Compound; Symmetry; Case; Theory; Remark; Result
amorphous Si72Al19Y9 oxynitride with 11% N; -; -; an ML model of a learned potential; -; density 2.68 g/cc
Be3SiPS2Cl3; No. 24; -; ML-r2SCAN+rVV10; -; hole effective mass m_h* 1.40 mₑ
non-crystalline HfO2-SiO2-TiO2-Al2O3 (25 mol% SiO2, 22.9 mol% TiO2 and 4.2 mol% Al2O3, balance HfO2); -; -; ML-r2SCAN meta-GGA; a learned potential made the glass; ε(0) 14.2
6H-SiC(0001)–NiAs interface; -; -; ML-r2SCAN with HSE06 band edges; this method failed a lab check; φ_Bn 0.92 eV
KPO3AsH3; P21/c; (111) surface, from the bulk band edges; ML-HSE06 hybrid DFT; -; ionization energy 6.46 eV
β-Al1.25In0.5Ga0.25O3/β-Al0.75In0.25GaO3 on β-AlGaO3(001); -; -; an ML model of a dielectric-dependent hybrid + SOC; this method failed a lab check; CBO (second layer − the first layer) 0.06 eV
interface between Tl(0001) and Ca-terminated orthorhombic perovskite-type CaZrO3(010); -; -; ML-r2SCAN+rVV10 with HSE06 band edges; -; φ_Bn 2.17 eV
Nb2W3Ga; No. 166; -; ML-r2SCAN meta-GGA; -; bulk modulus B_0 238 GPa